# A fitted model's guesses (not calculations)

bilayer MgAl2Se4 by ML-r2SCAN+rVV10 (remark: this method failed a lab check) => energy per unit area required to separate the layers 0.234 J m⁻²
two-layer VSiTe₃ by ML-r2SCAN+rVV10 (remark: this method failed a lab check) => energy per unit area required to separate the layers 0.290 J m⁻²
two-layer Nb₃TeBr₇ by ML-r2SCAN+rVV10 (remark: this method failed a lab check) => energy per unit area required to separate the layers 0.247 J m⁻²
bilayer Nb2AgS4 by ML-r2SCAN+rVV10 (remark: this method failed a lab check) => energy per unit area required to separate the layers 0.406 J m⁻²
two-layer CrSe₂ by ML-r2SCAN+rVV10 (remark: this method failed a lab check) => energy per unit area required to separate the layers 0.441 J m⁻²
two-layer VAgP₂S₆ by ML-r2SCAN+rVV10 (remark: this method failed a lab check) => energy per unit area required to separate the layers 0.249 J m⁻²
two-layer AgTaCl₆ by ML-r2SCAN+rVV10 (remark: this method failed a lab check) => energy per unit area required to separate the layers 0.216 J m⁻²
two-layer ScAgP₂Se₆ by ML-r2SCAN+rVV10 (remark: this method failed a lab check) => energy per unit area required to separate the layers 0.253 J m⁻²
two-layer Sr₃Si₂O₅(OH)₄ by ML-r2SCAN+rVV10 (remark: this method failed a lab check) => energy per unit area required to separate the layers 0.436 J m⁻²
two-layer CdBr₂ by ML-r2SCAN+rVV10 (remark: this method failed a lab check) => energy per unit area required to separate the layers 0.185 J m⁻²
bilayer RbSiSO3F3 by ML-r2SCAN+rVV10 (remark: this method failed a lab check) => energy per unit area required to separate the layers 0.213 J m⁻²
two-layer ZrTe₂ by ML-r2SCAN+rVV10 (remark: this method failed a lab check) => energy per unit area required to separate the layers 0.323 J m⁻²
two-layer ZrNI by ML-r2SCAN+rVV10 (remark: this method failed a lab check) => energy per unit area required to separate the layers 0.261 J m⁻²
two-layer CrOBr by ML-r2SCAN+rVV10 (remark: this method failed a lab check) => energy per unit area required to separate the layers 0.251 J m⁻²
bilayer AgCSO3F3 by ML-r2SCAN+rVV10 (remark: this method failed a lab check) => energy per unit area required to separate the layers 0.147 J m⁻²
two-layer Au₃SeRu₇ by ML-r2SCAN+rVV10 (remark: this method failed a lab check) => energy per unit area required to separate the layers 0.444 J m⁻²
bilayer LuBr3 (group 12) by ML-r2SCAN+rVV10 (remark: this method failed a lab check) => energy per unit area required to separate the layers 0.180 J m⁻²
two-layer VOF₃ by ML-r2SCAN+rVV10 (remark: this method failed a lab check) => energy per unit area required to separate the layers 0.230 J m⁻²
two-layer Ta₃GeTe₆ by ML-r2SCAN+rVV10 (remark: this method failed a lab check) => energy per unit area required to separate the layers 0.364 J m⁻²
bilayer Na2Pt(OH)6 by ML-r2SCAN+rVV10 (remark: this method failed a lab check) => energy per unit area required to separate the layers 0.620 J m⁻²
two-layer La₂PI₂ by ML-r2SCAN+rVV10 (remark: this method failed a lab check) => energy per unit area required to separate the layers 0.207 J m⁻²
two-layer GeS₂ by ML-r2SCAN+rVV10 (remark: this method failed a lab check) => energy per unit area required to separate the layers 0.243 J m⁻²
two-layer Na₂Hf(OH)₆ by ML-r2SCAN+rVV10 (remark: this method failed a lab check) => energy per unit area required to separate the layers 0.456 J m⁻²
two-layer V₂PdSe₆ by ML-r2SCAN+rVV10 (remark: this method failed a lab check) => energy per unit area required to separate the layers 0.378 J m⁻²
two-layer GeS by ML-r2SCAN+rVV10 (remark: this method failed a lab check) => energy per unit area required to separate the layers 0.461 J m⁻²
two-layer CuInP₂Se₆ by ML-r2SCAN+rVV10 (remark: this method failed a lab check) => energy per unit area required to separate the layers 0.277 J m⁻²
two-layer As₂SeS by ML-r2SCAN+rVV10 (remark: this method failed a lab check) => energy per unit area required to separate the layers 0.288 J m⁻²
two-layer Ag₂WSe₄ by ML-r2SCAN+rVV10 (remark: this method failed a lab check) => energy per unit area required to separate the layers 0.275 J m⁻²
two-layer AcTe₂S by ML-r2SCAN+rVV10 (remark: this method failed a lab check) => energy per unit area required to separate the layers 0.367 J m⁻²
bilayer CuCSO3F3 by ML-r2SCAN+rVV10 (remark: this method failed a lab check) => energy per unit area required to separate the layers 0.150 J m⁻²
two-layer GeBi₂Se₄ by ML-r2SCAN+rVV10 (remark: this method failed a lab check) => energy per unit area required to separate the layers 0.302 J m⁻²
two-layer Mo₆AgTe₆ by ML-r2SCAN+rVV10 (remark: this method failed a lab check) => energy per unit area required to separate the layers 0.348 J m⁻²